Output of a DFT surrogate for known or invented materials (not simulated directly).

Q: What does ML-r²SCAN+rVV10 give for cubic TiN (100) covered by trigonal SrMg2Sb2 (10-11) (remark: this method failed a lab check)?
A: The work of separation (WoS) is 0.8 J m-2.

Task: estimate the ML-r²SCAN+rVV10 result for cubic CsPbCl3 (110) covered by tetragonal AgAlS2 (101) (remark: this method failed a lab check).
Answer: work of separation (WoS) 0.6 J m-2

Q: What does ML-r²SCAN+rVV10 give for tetragonal LaOCl (001) covered by rhombohedral KErTe2 (10-14) (remark: this method failed a lab check)?
A: The work of separation (WoS) is 0.4 J m-2.

Task: estimate the ML-r²SCAN+rVV10 result for orthorhombic Sr2Ta2O7 (010) covered by hexagonal Zr (0001) (remark: this method failed a lab check).
Answer: work of separation (WoS) 1.8 J m-2

Task: estimate the ML-r²SCAN+rVV10 result for cuprite Cu2O (110) covered by cubic CaO (100) (remark: this method failed a lab check).
Answer: work of separation (WoS) 1.3 J m-2

Q: What does ML-r²SCAN+rVV10 give for cubic SiGe (110) covered by trigonal Tm2O2S (0001) (remark: this method failed a lab check)?
A: The work of separation (WoS) is 0.9 J m-2.

Q: What does ML-r²SCAN+rVV10 give for tetragonal WB (112) covered by rutile RuO2 (101), fit 2 (remark: this method failed a lab check)?
A: The work of separation (WoS) is 3.0 J m-2.

Q: What does ML-r²SCAN+rVV10 give for cubic TiNiSn (110) covered by cubic CdSe (110) (remark: this method failed a lab check)?
A: The work of separation (WoS) is 2.1 J m-2.